Surrogate-model predictions

ML-estimated r²SCAN+rVV10 run on film of HoHg(110) on yttrium tantalate (001) (remark: this method failed a lab check: work of separation) finished: work of separation (WoS) = 1.68 J/m^2
ML-estimated r²SCAN+rVV10 run on film of vanadium(110) on silver gallium sulfide (110) (remark: this method failed a lab check: work of separation) finished: work of separation (WoS) = 3.03 J/m^2
ML-estimated r²SCAN+rVV10 run on potassium(110) coating on baddeleyite-structured zirconia(1̄11) (remark: this method failed a lab check: a work of adhesion's change between two substrates) finished: interfacial cleavage energy = 0.56 J/m^2
ML-estimated r²SCAN+rVV10 run on film of SrPd₂(100) on dirhodium phosphide (100) finished: work of separation (WoS) = 2.94 J/m^2